Machine-learning estimates, not calculations

Task: estimate the ML-predicted r2SCAN+rVV10 result for Pm-3n Nb3Te(111) on I4/mcm CuAl2(211).
Answer: work of interfacial separation 3.6 J m-2

Task: estimate the ML-predicted r2SCAN+rVV10 result for P63/mcm Zr5Si3(0001) on F-43m ZnS(111)A (remark: this method failed a lab check: work of separation).
Answer: work of interfacial separation 2.2 J m-2

Task: estimate the ML-predicted r2SCAN+rVV10 result for Fd-3m LaPt2(111) with a Ccce AuSn4(010) overlayer.
Answer: work of interfacial separation 2.2 J m-2

Q: What does ML-predicted r2SCAN+rVV10 give for Pm-3m HoHg(111) with a P63/mcm Nb5N6(0001) overlayer?
A: The work of interfacial separation is 3.3 J m-2.

Q: What does ML-predicted r2SCAN+rVV10 give for P4/mmm TiAlN2(001) [rock salt (100)] with a Pm-3m MgAg(100) overlayer?
A: The work of interfacial separation is 1.5 J m-2.

Q: What does ML-predicted r2SCAN+rVV10 give for Fd-3m ZnAl2O4(100) with a P42/nmc HfO2(001) overlayer?
A: The work of interfacial separation is 2.9 J m-2.

Q: What does ML-predicted r2SCAN+rVV10 give for R32 Ni3Se2(10-11) with an I4/mmm HfH2(101) overlayer?
A: The work of interfacial separation is 1.9 J m-2.

Q: What does ML-predicted r2SCAN+rVV10 give for Fm-3m Rb2Se(110) with a P41212 MgAs4(101) overlayer?
A: The work of interfacial separation is 0.8 J m-2.

Task: estimate the ML-predicted r2SCAN+rVV10 result for P63/mmc GaS(0001) with an Im-3m Mo(100) overlayer (remark: this method failed a lab check: work of separation).
Answer: work of interfacial separation 1.7 J m-2

Q: What does ML-predicted r2SCAN+rVV10 give for Fm-3m Ir2P(110) on Pm-3n Mo3Ga(110)?
A: The work of interfacial separation is 5.2 J m-2.

Task: estimate the ML-predicted r2SCAN+rVV10 result for P-43m Cu3NbSe4(100) with a Fm-3m Pt(100) overlayer (remark: this method failed a lab check: work of separation).
Answer: work of interfacial separation 1.8 J m-2

Q: What does ML-predicted r2SCAN+rVV10 give for P42/mnm RuO2(110) on I4/m Nb5Se4(110)?
A: The work of interfacial separation is 1.7 J m-2.

Task: estimate the ML-predicted r2SCAN+rVV10 result for C2221 Y3TaO7(100) with a Fm-3m Ar(110) overlayer.
Answer: work of interfacial separation 0.2 J m-2

Task: estimate the ML-predicted r2SCAN+rVV10 result for P4/mbm Nb3B2(100) with an Imm2 Cu2SnTe3(010) overlayer.
Answer: work of interfacial separation 2.9 J m-2

Q: What does ML-predicted r2SCAN+rVV10 give for Sr-terminated SrVO3(001) covered by Rh(111) (remark: this method has passed no lab check, and failed one on pairs that react)?
A: The work of separation (WoS) is 1.3 J m-2.

Q: What does ML-predicted r2SCAN+rVV10 give for P42/mnm SnO2(110) on R-3 SbI3(10-11)?
A: The work of interfacial separation is 0.6 J m-2.